1. Si0.0625Ge0.9375/In0.6875Al0.3125As on In0.75Ga0.25P(110): ML-HSE06 with spin–orbit coupling (remark: this method failed a lab check) band offset VBM(Si<sub>0.0625</sub>Ge<sub>0.9375</sub>) − VBM(In<sub>0.6875</sub>Al<sub>0.3125</sub>As) 0.57 eV
2. AlAs0.4375P0.5625/AlAs0.6875P0.3125 on GaAs(110): ML-HSE06 with spin–orbit coupling (remark: this method failed a lab check) band offset VBM(AlAs<sub>0.4375</sub>P<sub>0.5625</sub>) − VBM(AlAs<sub>0.6875</sub>P<sub>0.3125</sub>) -0.08 eV
3. interface of GaSb with In<sub>x</sub>Al<sub>1−x</sub>Sb (x = 0.25) (substrate: ZnTe(001)): ML-HSE06 with spin–orbit coupling (remark: this method failed a lab check) band offset VBM(GaSb) − VBM(In<sub>0.25</sub>Al<sub>0.75</sub>Sb) 0.23 eV
4. Ge0.875Sn0.125/MgS on In0.1875Al0.8125As(001): ML-HSE06 with spin–orbit coupling (remark: this method failed a lab check) band offset VBM(Ge<sub>0.875</sub>Sn<sub>0.125</sub>) − VBM(MgS) 2.54 eV